- RbAg<sub>2</sub>YCl<sub>6</sub> [P-1]: ML-r²SCAN+rVV10 (remark: without LO-TO splitting) highest phonon wavenumber at q = 0 (without LO–TO splitting) 278 cm⁻¹
- RbSr4Al2B8O18Cl3 [P42nm]: ML-r2SCAN meta-GGA (remark: without LO-TO splitting) highest phonon wavenumber at q = 0 (without LO–TO splitting) 1452 cm⁻¹
- Sr2Sn2PtC6N8 [P-1]: ML-r2SCAN meta-GGA (remark: without LO-TO splitting) highest phonon wavenumber at q = 0 (without LO–TO splitting) 2264 cm⁻¹
- SrSiF<sub>6</sub> [P4<sub>2</sub>/mcm]: ML-r2SCAN meta-GGA (remark: without LO-TO splitting) highest phonon wavenumber at q = 0 (without LO–TO splitting) 771 cm⁻¹
- ZrAs<sub>2</sub>O<sub>6</sub>F<sub>2</sub> [P-3m1]: ML-r²SCAN+rVV10 (remark: without LO-TO splitting) highest phonon wavenumber at q = 0 (without LO–TO splitting) 985 cm⁻¹
- Al3GaPd2O8 [I-42d]: ML-r²SCANh (remark: without LO-TO splitting) highest phonon wavenumber at q = 0 (without LO–TO splitting) 829 cm⁻¹
- Ga2Ni3O8 [C2/c]: ML-r²SCAN+U (remark: without LO-TO splitting) highest phonon wavenumber at q = 0 (without LO–TO splitting) 738 cm⁻¹
- HfFeRuSi [F-43m]: ML-r2SCAN meta-GGA (remark: without LO-TO splitting) highest phonon wavenumber at q = 0 (without LO–TO splitting) 288 cm⁻¹
- KSi2P3 [P42/mcm]: ML-r²SCAN+rVV10 (remark: without LO-TO splitting) highest phonon wavenumber at q = 0 (without LO–TO splitting) 551 cm⁻¹
- Ag<sub>2</sub>HgSF<sub>2</sub> [Cmc2<sub>1</sub>]: ML-r²SCAN+rVV10 (remark: without LO-TO splitting) highest phonon wavenumber at q = 0 (without LO–TO splitting) 429 cm⁻¹
- GdBS<sub>3</sub> [Pna2<sub>1</sub>]: ML-r2SCAN meta-GGA (remark: without LO-TO splitting) highest phonon wavenumber at q = 0 (without LO–TO splitting) 882 cm⁻¹
- LiZnBeAlS<sub>4</sub> [P2<sub>1</sub>]: ML-r2SCAN meta-GGA (remark: without LO-TO splitting) highest phonon wavenumber at q = 0 (without LO–TO splitting) 548 cm⁻¹